Rough figures, taken from calculations and perturbed at random

Crystal, Symmetry, Case, Theory, Remark, Result
sinoite (disilicon dinitride oxide), -, defect pair of Al on the Si site and F on the O site (Al(Si)–F(O)), approximate HSE06, -, (0/2−) level relative to the valence band maximum 5.81 eV
diamond cubic Si, Fd-3m, Au on Si's site next to Ga on Si's site, approximate HSE06, -, (0/−) level relative to the valence band maximum 0.71 eV
α-Al2O3, R-3c, Hf on Al's site, approximate HSE06, -, (+/0) level relative to the valence band maximum 6.7 eV
beta-gallium oxide, No. 12, defect pair of C on the O site and a H interstitial (C(O)–H(i)), approximate HSE06, -, (3+/+) level relative to the valence band maximum 1.98 eV
wurtzite AlN, P63mc, C on N's site next to Hf on Al's site, approximate HSE06, -, (3+/+) level relative to the valence band maximum -0.06 eV
cuprite cuprous oxide, -, defect pair of Cl on the O site and a H interstitial (Cl(O)–H(i)), approximate HSE06, -, (2+/+) level relative to the valence band maximum 0.4 eV
ordered Hf0.5Zr0.5O2, No. 7, "defect pair of Ga on the Hf site and Sc on the Hf site (Ga(Hf)–Sc(Hf)), alloy with ordered site occupancy", approximate HSE06, Ga_Hf–Sc_Hf(-4) can rearrange into a lower defect; some electrons of Ga_Hf–Sc_Hf(-4) may be the host's own; the host may rearrange around Ga_Hf–Sc_Hf(-4), (2−/4−) level relative to the valence band maximum 5.76 eV
4H-silicon carbide, No. 186, defect pair of Cl on the C site and a F interstitial (Cl(C)–F(i)), approximate HSE06, -, (0/−) level relative to the valence band maximum 3.14 eV